Approximate values from a learned model for known or invented materials

| formula | method | result |
|---|---|---|
| I41/amd LuVO4(110) on P-3m1 ZrS2(0001) | ML-r2SCAN+rVV10 with HSE06 band edges | valence band offset ΔEv (positive if lower in ZrS2) -2.01 eV |
| MgO (100)/SrSi6N8 (100) stack | ML-r2SCAN+rVV10 with HSE06 band edges | valence band offset ΔEv (positive if lower in SrSi6N8) -1.54 eV |